Estimates, from a fitted model

compound | ML-estimated bandgap [eV]
Ag3InTe3 is 0.76
Li0.9Na0.1PbAlCl6 is 4.81
K2MgSnS4 is 3.04
Cs2MgCd3O6 is 2.57
Ag0.95Li0.05YbSe2 is 1.25
ClNdSe is 2.34
Ag3Se0.99Te0.01Br is 0.85
Y1.4Sc0.6BeO4 is 5.87
Lu0.74La0.26VO4 is 3.50
TmSN is 1.75
CdYNaTe3 is 1.75
Ge0.07SSn0.93 is 1.15
CdTeS4 is 2.12
TlHg2(SH)7 is 2.47
In0.06Ga0.94P is 2.24
AgTm2TlS4 is 2.09
CsPbBr0.24Cl2.76 is 2.89
SnSrRb2S4 is 3.18
Rb2KYI6 is 3.70
TiMg2Te2S2 is 0.81
CaMgGeSe4 is 2.21
Pb2.26Ti0.74S4 is 1.22
InH9I3N3 is 2.97
Cu1.35Bi0.65O is 1.15